crystal	space group	system	method	κ_L along c [W/m·K]
Ta2NbTlO9	P2_1, no. 4	at a temperature of 300 K	ML-r2SCAN meta-GGA	2.3
PdSe6Cl2	P-1	at 300 K	ML-r2SCAN+rVV10	1.8
MgZnO2	P3_121, no. 152	at a temperature of 300 K	ML-r2SCAN meta-GGA	16
Ca2MgMn2ZnP4	P1, no. 1	at a temperature of 300 K	ML-r2SCAN meta-GGA	2.4
BaRuTcTe6	P312	at 300 K	ML-r2SCAN meta-GGA	1.0
Ag4TiSe4	I-42m, no. 121	at a temperature of 300 K	ML-r2SCAN meta-GGA	0.4
Y2SiO4Te	Pbcm, no. 57	at a temperature of 300 K	ML-r2SCAN meta-GGA	2.7
Be3HfP2O9	C2	at 300 K	ML-r2SCAN+U	9
MgSnTeO6	P321, no. 150	at a temperature of 300 K	ML-r2SCAN meta-GGA	8
BaSe2	I4/mcm, no. 140	at a temperature of 300 K	ML-r2SCAN+rVV10	1.9
LiAg3Ru2O6	C2/m, no. 12	at a temperature of 300 K	ML-r2SCAN meta-GGA	13
K2CuNbS4	Fddd, no. 70	at a temperature of 300 K	ML-r2SCAN+rVV10	0.4
Al6TlVO12	P-1, no. 2	at a temperature of 300 K	ML-r2SCAN+U	2.0
Ba3Cd4S16	P-42_1m, no. 113	at a temperature of 300 K	ML-r2SCAN meta-GGA	0.9
AlCrO3	R-3, no. 148	at a temperature of 300 K	ML-r2SCAN+U	35
Pr2CuSe4	Cm, no. 8	at a temperature of 300 K	ML-r2SCAN meta-GGA	0.7
BaSeO2	P-42_1m, no. 113	at a temperature of 300 K	ML-r2SCAN+rVV10	1.8
YTa3O9	C2/m, no. 12	at a temperature of 300 K	ML-r2SCAN meta-GGA	5
ZnBeSiO4	R3c, no. 161	at a temperature of 300 K	ML-r2SCAN meta-GGA	19
KZn(SiO3)F	P-6c2, no. 188	at a temperature of 300 K	ML-r2SCAN meta-GGA	1.9
MgSe5O8	C2/m, no. 12	at a temperature of 300 K	ML-r2SCAN meta-GGA	1.4
Ca3TlRhO6	C2/c, no. 15	at a temperature of 300 K	ML-r2SCAN meta-GGA	3.0
Fe2GeS4	I-42m	at 300 K	ML-r2SCAN+rVV10	10
Li2HgSiSe4	I-42m, no. 121	at a temperature of 300 K	ML-r2SCAN meta-GGA	1.3